amorphous Al91Ti9 oxynitride with 20% N | ML-r2SCAN meta-GGA (remark: a learned potential made the glass) | formation energy per atom (ΔEf) -2.69 eV atom⁻¹
a-Te-Se-As-Sb (32 at.% Se, 19 at.% As and 10 at.% Sb, balance Te) | ML-r2SCAN+D3 (remark: a learned potential made the glass) | formation energy per atom (ΔEf) 0.02 eV atom⁻¹
a-SiSrAlON (27.1 at.% Si, 8.9 at.% Sr, 4.5 at.% Al, 38.7 at.% O and 20.8 at.% N) | ML-r2SCAN meta-GGA (remark: a learned potential made the glass) | formation energy per atom (ΔEf) -2.35 eV atom⁻¹
amorphous As48Ta35Y17 oxide | ML-r2SCAN meta-GGA (remark: a learned potential made the glass) | formation energy per atom (ΔEf) -2.59 eV atom⁻¹
amorphous silicon strontium aluminum titanium oxide (Sr/(Si+Sr+Al+Ti) = 0.32, Al/(Si+Sr+Al+Ti) = 0.15, Ti/(Si+Sr+Al+Ti) = 0.08) | ML-r2SCAN meta-GGA (remark: a learned potential made the glass) | formation energy per atom (ΔEf) -3.15 eV atom⁻¹
a-As-Te-Si (35 at.% Te and 19 at.% Si, balance As) | ML-r2SCAN+D3 (remark: a learned potential made the glass) | formation energy per atom (ΔEf) 0.07 eV atom⁻¹
amorphous As57Al24Y19 oxynitride with 6% N | ML-r2SCAN meta-GGA (remark: a learned potential made the glass) | formation energy per atom (ΔEf) -2.47 eV atom⁻¹
amorphous Se13Te87 | ML-r2SCAN+D3 (remark: a learned potential made the glass) | formation energy per atom (ΔEf) 0.11 eV atom⁻¹
amorphous silicon strontium magnesium lanthanum oxide (Sr/(Si+Sr+Mg+La) = 0.14, Mg/(Si+Sr+Mg+La) = 0.1, La/(Si+Sr+Mg+La) = 0.06) | ML-r2SCAN meta-GGA (remark: a learned potential made the glass) | formation energy per atom (ΔEf) -3.04 eV atom⁻¹
a-Se-Si-As (14 at.% Si and 8 at.% As, balance Se) | ML-r2SCAN+D3 (remark: a learned potential made the glass) | formation energy per atom (ΔEf) -0.13 eV atom⁻¹
amorphous As9Al11S53Ge27 | ML-r2SCAN+D3 (remark: a learned potential made the glass) | formation energy per atom (ΔEf) -0.42 eV atom⁻¹
a-SiAlYON (25.4 at.% Si, 12.3 at.% Al, 2 at.% Y, 36.2 at.% O and 24.1 at.% N) | ML-r2SCAN meta-GGA (remark: a learned potential made the glass) | formation energy per atom (ΔEf) -2.20 eV atom⁻¹
a-YSiAlTiON (20.2 at.% Y, 14 at.% Si, 3.1 at.% Al, 1.6 at.% Ti, 51.4 at.% O and 9.8 at.% N) | ML-r2SCAN meta-GGA (remark: a learned potential made the glass) | formation energy per atom (ΔEf) -3.11 eV atom⁻¹
amorphous aluminum tantalum magnesium oxide (Ta/(Al+Ta+Mg) = 0.21, Mg/(Al+Ta+Mg) = 0.17) | ML-r2SCAN meta-GGA (remark: a learned potential made the glass) | formation energy per atom (ΔEf) -3.05 eV atom⁻¹
a-S-Se-Ge (25 at.% Se and 15 at.% Ge, balance S) | ML-r2SCAN+D3 (remark: a learned potential made the glass) | formation energy per atom (ΔEf) -0.05 eV atom⁻¹
a-S-Se-Sb (19 at.% Se and 15 at.% Sb, balance S) | ML-r2SCAN+D3 (remark: a learned potential made the glass) | formation energy per atom (ΔEf) 0.01 eV atom⁻¹
amorphous magnesium silicon oxide (Si/(Mg+Si) = 0.29) | ML-r2SCAN meta-GGA (remark: a learned potential made the glass) | formation energy per atom (ΔEf) -2.90 eV atom⁻¹
amorphous magnesium silicon titanium oxide (Si/(Mg+Si+Ti) = 0.44, Ti/(Mg+Si+Ti) = 0.05) | ML-r2SCAN meta-GGA (remark: a learned potential made the glass) | formation energy per atom (ΔEf) -2.94 eV atom⁻¹
amorphous silicon scandium titanium oxide (Sc/(Si+Sc+Ti) = 0.32, Ti/(Si+Sc+Ti) = 0.13) | ML-r2SCAN meta-GGA (remark: a learned potential made the glass) | formation energy per atom (ΔEf) -3.15 eV atom⁻¹
a-Te-Ga-Se (32 at.% Ga and 29 at.% Se, balance Te) | ML-r2SCAN+D3 (remark: a learned potential made the glass) | formation energy per atom (ΔEf) -0.31 eV atom⁻¹
a-TaSiTiON (15.2 at.% Ta, 14.6 at.% Si, 2.6 at.% Ti, 58.2 at.% O and 9.5 at.% N) | ML-r2SCAN meta-GGA (remark: a learned potential made the glass) | formation energy per atom (ΔEf) -2.63 eV atom⁻¹
a-Se-Ge-Si-Te (35 at.% Ge, 17 at.% Si and 10 at.% Te, balance Se) | ML-r2SCAN+D3 (remark: a learned potential made the glass) | formation energy per atom (ΔEf) -0.09 eV atom⁻¹
amorphous As28Sb11Se61 | ML-r2SCAN+D3 (remark: a learned potential made the glass) | formation energy per atom (ΔEf) -0.06 eV atom⁻¹
amorphous Al71Ta23As6 oxide | ML-r2SCAN meta-GGA (remark: a learned potential made the glass) | formation energy per atom (ΔEf) -3.01 eV atom⁻¹